formula & symmetry & system & method & remark & result \\
\hline
amorphous silver-sulfur (33 at.% Ag and 67 at.% S) & - & - & ML-r2SCAN+rVV10 & a learned potential made the glass & tensile modulus 31 GPa \\
calcium manganese oxide & Pnma & native manganese interstitial ($\mathrm{Mn_{i}}$) & ML-HSE & further charges may be stable & trap level E$_t$ − E$_v$ (+1/0) 2.3 eV \\